Machine-learning estimates, not calculations

ferroelectric orthorhombic HfO<sub>2</sub>, indium on the hafnium site neighboring lanthanum on the hafnium site (InHf–LaHf) by estimated DFT-HSE06 → binding energy E<sub>b</sub> for (In<sub>Hf</sub>-La<sub>Hf</sub>)<sup>••</sup> formed from In<sub>Hf</sub><sup>•</sup> + La<sub>Hf</sub><sup>•</sup> (positive means attraction) 0.75 eV
InGaZnO4 [P2/m], Hf on Ga's site next to Nb on Zn's site, an ordered alloy by estimated DFT-HSE06 → binding energy E<sub>b</sub> for E<sub>F</sub> at the VBM (positive means attraction) -0.65 eV
HfZrO4 [Pc], Fe on Hf's site next to interstitial H, an ordered alloy by ML-predicted DFT-HSE06 → binding energy E<sub>b</sub> for (Fe<sub>Hf</sub>-H<sub>i</sub>)′′′′′ formed from Fe<sub>Hf</sub>′′′′ + H<sub>i</sub>′ (positive means attraction) -0.03 eV
cubic diamond (C), magnesium at a substitutional site neighboring lithium at an interstitial site (Mg<sub>C</sub>–Li<sub>i</sub>) by surrogate DFT-HSE06 → binding energy E<sub>b</sub> for neutral pair from neutral constituents (positive means attraction) 5.93 eV
4H-SiC, silicon vacancy neighboring vanadium at an interstitial site by estimated DFT-HSE06 → binding energy E<sub>b</sub> for (V<sub>Si</sub>-vanadium<sub>i</sub>)′ formed from V<sub>Si</sub>′ + vanadium<sub>i</sub><sup>×</sup> (positive means attraction) 5.26 eV
monoclinic Ga<sub>2</sub>O<sub>3</sub>, tin on the gallium site neighboring nitrogen at an interstitial site (Sn<sub>Ga</sub>–N<sub>i</sub>) by ML-estimated DFT-HSE06 → binding energy E<sub>b</sub> for (Sn<sub>Ga</sub>-N<sub>i</sub>)<sup>•••</sup> formed from Sn<sub>Ga</sub><sup>•</sup> + N<sub>i</sub><sup>••</sup> (positive means attraction) -1.06 eV
wurtzite GaN [P63mc], Y on Ga's site next to interstitial Ga by ML-estimated DFT-HSE06 → binding energy E<sub>b</sub> for (Y<sub>Ga</sub>-Ga<sub>i</sub>)<sup>•••</sup> formed from Y<sub>Ga</sub><sup>×</sup> + Ga<sub>i</sub><sup>•••</sup> (positive means attraction) 1 eV
GaAs, magnesium on the gallium site neighboring tantalum on the gallium site (MgGa–TaGa) by surrogate DFT-HSE06 → binding energy E<sub>b</sub> for (Mg<sub>Ga</sub>-Ta<sub>Ga</sub>)′ formed from Mg<sub>Ga</sub>′ + Ta<sub>Ga</sub><sup>×</sup> (positive means attraction) 0.07 eV
GaP, titanium on the gallium site neighboring a gallium vacancy (TiGa–VGa) by ML-predicted DFT-HSE06 → binding energy E<sub>b</sub> for E<sub>F</sub> at the CBM (positive means attraction) -0.05 eV
rutile SnO2 [P42/mnm], Mg on Sn's site next to Sc on Sn's site by ML-predicted DFT-HSE06 → binding energy E<sub>b</sub> for (Mg<sub>Sn</sub>-Sc<sub>Sn</sub>)<sup>×</sup> formed from Mg<sub>Sn</sub><sup>×</sup> + Sc<sub>Sn</sub><sup>×</sup> (positive means attraction) 1.23 eV
AlAs, tin on the aluminum site neighboring an arsenic interstitial (Sn<sub>Al</sub>–As<sub>i</sub>) by estimated DFT-HSE06 → binding energy E<sub>b</sub> for (Sn<sub>Al</sub>-As<sub>i</sub>)<sup>••</sup> formed from Sn<sub>Al</sub><sup>•</sup> + As<sub>i</sub><sup>•</sup> (positive means attraction) -0.42 eV
rutile GeO<sub>2</sub> [#136], nitrogen on the oxygen site neighboring scandium on the germanium site (NO–ScGe) by ML-predicted DFT-HSE06 → binding energy E<sub>b</sub> for (N<sub>O</sub>-Sc<sub>Ge</sub>)′′ formed from N<sub>O</sub>′ + Sc<sub>Ge</sub>′ (positive means attraction) -0.87 eV
2H-WS<sub>2</sub> [#194], silicon on the tungsten site neighboring fluorine at an interstitial site (Si<sub>W</sub>–F<sub>i</sub>) by surrogate DFT-HSE06 → binding energy E<sub>b</sub> for (Si<sub>W</sub>-F<sub>i</sub>)′′ formed from Si<sub>W</sub>′ + F<sub>i</sub>′ (positive means attraction) -0.23 eV
monoclinic ZrO2 [P21/c], Na on Zr's site next to Zn on Zr's site by estimated DFT-HSE06 → binding energy E<sub>b</sub> for (Na<sub>Zr</sub>-Zn<sub>Zr</sub>)′′′ formed from Na<sub>Zr</sub>′ + Zn<sub>Zr</sub>′′ (positive means attraction) 0.64 eV
cuprite (Cu<sub>2</sub>O), silicon on the oxygen site neighboring a copper vacancy (SiO–VCu) by surrogate DFT-HSE06 → binding energy E<sub>b</sub> for neutral pair from neutral constituents (positive means attraction) 1.54 eV
hafnon (HfSiO<sub>4</sub>), sulfur on the oxygen site neighboring vanadium at an interstitial site by ML-DFT-HSE06 → binding energy E<sub>b</sub> for E<sub>F</sub> at midgap (positive means attraction) 0.53 eV
bixbyite In<sub>2</sub>O<sub>3</sub> [#206], magnesium on the indium site neighboring sulfur on the oxygen site (MgIn–SO) by estimated DFT-HSE06 → binding energy E<sub>b</sub> for (Mg<sub>In</sub>-S<sub>O</sub>)<sup>•••</sup> formed from Mg<sub>In</sub>′ + S<sub>O</sub><sup>••••</sup> (positive means attraction) 2.6 eV
MgO [Fm-3m], C on O's site next to Li on Mg's site by surrogate DFT-HSE06 → binding energy E<sub>b</sub> for (C<sub>O</sub>-Li<sub>Mg</sub>)<sup>•••</sup> formed from C<sub>O</sub><sup>••••</sup> + Li<sub>Mg</sub>′ (positive means attraction) 2.82 eV
h-BN [P63/mmc], interstitial H next to interstitial K by ML-estimated DFT-HSE06 → binding energy E<sub>b</sub> for (H<sub>i</sub>-K<sub>i</sub>)<sup>×</sup> formed from H<sub>i</sub>′ + K<sub>i</sub><sup>•</sup> (positive means attraction) 1.93 eV
Si, single vacancy neighboring cobalt at an interstitial site (V<sub>Si</sub>–Co<sub>i</sub>) by ML-estimated DFT-HSE06 → binding energy E<sub>b</sub> for neutral pair from neutral constituents (positive means attraction) 2.11 eV
α-quartz SiO<sub>2</sub>, oxygen vacancy neighboring sodium at an interstitial site (V<sub>O</sub>–Na<sub>i</sub>) by estimated DFT-HSE06 → binding energy E<sub>b</sub> for (V<sub>O</sub>-Na<sub>i</sub>)<sup>•••</sup> formed from V<sub>O</sub><sup>••</sup> + Na<sub>i</sub><sup>•</sup> (positive means attraction) -1.63 eV
sinoite (Si<sub>2</sub>N<sub>2</sub>O), fluorine on the nitrogen site neighboring lithium on the silicon site (FN–LiSi) by ML-predicted DFT-HSE06 → binding energy E<sub>b</sub> for (F<sub>N</sub>-Li<sub>Si</sub>)<sup>•</sup> formed from F<sub>N</sub><sup>••</sup> + Li<sub>Si</sub>′ (positive means attraction) 3.44 eV
antiferrodistortive SrTiO<sub>3</sub>, indium on the titanium site neighboring sodium on the titanium site (InTi–NaTi) by ML-estimated DFT-HSE06 → binding energy E<sub>b</sub> for (In<sub>Ti</sub>-Na<sub>Ti</sub>)′′′′ formed from In<sub>Ti</sub>′ + Na<sub>Ti</sub>′′′ (positive means attraction) -0.33 eV
rhombohedral LaAlO3 [R-3c], Nb on La's site next to a vacancy of Al by ML-predicted DFT-HSE06 → binding energy E<sub>b</sub> for E<sub>F</sub> at midgap (positive means attraction) 1.49 eV